Learned estimates of DFT results for known or invented materials.

B1 Nb1 Ta1 in Cmcm, No. 63
functional: ML-r2SCAN meta-GGA
reflectivity (450 nm): 49 %